crystal; theory; remark; result
a-Si0.66Mg0.3Ti0.04O0.92N0.52; an ML model of a learned potential; -; density 2.75 g/cm^3
interface of Al0.25Ga0.75Sb with AlSb, strained to In0.25Al0.75Sb (001); ML-HSE06 with spin–orbit coupling; this method failed a lab check; CBO (second layer − the first layer) 0.42 eV